Machine-learning estimates for real and hypothetical materials (not simulated directly):

crystal  space group  case  functional  remark  result
cubic C(110)/Ba4Ta2O9(0001) stack  -  -  ML-r2SCAN+rVV10 with HSE06 band edges  -  valence band offset (film relative to the substrate) -1.32 eV
a-(Al2O3)0.435(SiO2)0.387(Y2O3)0.177  -  -  ML-HSE  a learned potential made the glass  predicted Eg (with band tails) 5.50 eV
Sc  Im-3m  dilute Ga solute  ML-r²SCAN  -  enthalpy of dissolution of the solute from its elemental form -1.24 eV
KCoZrS3  P21/m  -  ML-r²SCAN  -  predicted band gap 0.41 eV
PaRu3Rh  Pm-3m  (111) surface  ML-r²SCAN  -  work function φ 4.32 eV
CsNaGdTaO5  P4/nmm  -  ML-HSE  -  predicted band gap 4.96 eV
K2MgH4  I4/mmm  Cu on Mg's site  ML-r2SCAN with HSE06 band edges  further charges may be stable  charge-state transition level (+1/0) referenced to the VBM 2.42 eV
a-Ge12Se64S24 (at.%)  -  -  an ML model of a learned potential  -  volumetric mass density 3.52 g/cm³
Au(111) on WB(110) (α-MoB structure)  -  -  ML-r2SCAN+rVV10  this method failed a lab check  W_sep 2.46 J m⁻²
intermetallic Ti3Ga2  P4/mbm  (301) facet  ML-r²SCAN  -  work function φ 4.13 eV
amorphous Al44B36Sn20 oxynitride with 46% N  -  -  ML-r2SCAN+rVV10  a learned potential made the glass  Young's modulus E 134 GPa
LiMnF3  Cc  -  ML-r2SCAN+U and HSE06  -  electronic dielectric constant 2.06
RbK3(TeS)(CO3)  P3m1  -  ML-GW (G0W0 from HSE06)  -  predicted band gap 4.20 eV
GaAsO3Se  Pm  -  ML-r²SCAN  -  K0 39.2 GPa
scandium hafnium nitride Sc2HfN  F-43m  -  ML-r2SCAN, quasi-harmonic to first order  -  average linear CTE at room temperature (r2SCAN) 7.3 ppm/K
CdSeBr bilayer  -  -  ML-r2SCAN+rVV10  this method failed a lab check  work of separation W_sep 0.231 J m⁻²
Cs8Cu4AgH24Au3  P-1  -  ML-r²SCAN  -  K0 13.6 GPa
a-La0.53Si0.47O1.583N0.101  -  -  ML-r²SCAN  a learned potential made the glass  formation energy per atom (ΔEf) -3.28 eV/atom
sodium lanthanum copper telluride NaLa2CuTe4  I-42d  -  ML-r²SCAN  without LO-TO splitting  highest Γ-point phonon frequency 165 1/cm
intermetallic La3Pt4Al7  C2/m  -  ML-r2SCAN+rVV10  -  predicted band gap 0.00 eV
a-Ho2Si2O7 in contact with 1L MoSe2  -  -  ML-r2SCAN with hybrid band edges  a learned potential made the glass; this method failed a lab check; 4f levels left out  conduction-band offset ΔEc (insulator relative to the semiconductor) 2.49 eV
Rb2O(111)/rhombohedral Al2O3(01-12)  -  -  ML-r2SCAN+rVV10  this method failed a lab check  W_sep 0.40 J m⁻²
K2Ti2O5  C2/m  -  ML-HSE  -  predicted band gap 5.07 eV
Ca2Si3O8  P21  (001) surface  ML-r²SCAN  -  specific surface energy 1.00 J m⁻²
V4IrOsRuRh  Fm-3m  -  ML-r²SCAN  -  predicted band gap 0.00 eV
AgInSe2 (silver indium selenide)  I-42d  H interstitial  ML-r2SCAN+rVV10 with HSE06 band edges  further charges may be stable  charge-state transition level (+1/0) referenced to the VBM 0.91 eV
calcium cerium hydride CaCe2H6  P-3m1  (01-13) facet  ML-r²SCAN  -  work function φ 2.37 eV
a-Ge27As16Sb25S32 (at.%)  -  -  ML-r²SCAN  a learned potential made the glass  static relative permittivity 21.1
Al12Ga4CN3  Cmmm  -  ML-r²SCAN  -  predicted band gap 0.00 eV
intermetallic BaRh2Bi2  P4/nmm  -  ML-r²SCAN  -  plasma energy 3.60 eV
RbHf3BO8  I4122  -  ML-HSE  -  predicted band gap 6.00 eV
Si(100) with a MgAg overlayer, with interfacial Bi  -  -  ML-r²SCAN  -  energy per unit interface area 0.93 J m⁻²